Estimates, from a fitted model

# ML-estimated elastic constant C11 [GPa]; ML-estimated Debye temperature [K]
Ga₀.₉Sn₀.₁F₃.₄: 70 400
K₂SrV₃.₄Cr₀.₆O₁₂: 82 340
Sr(HO)₂: 87 340
Zr6Al7Ge16: 184 400
F₂: 6.3 160
SrGeF₆: 49.6 290
Mg₀.₉₇Mn₀.₀₃O₂H₂ [P-3m1]: 159 570
MgCr: 101 380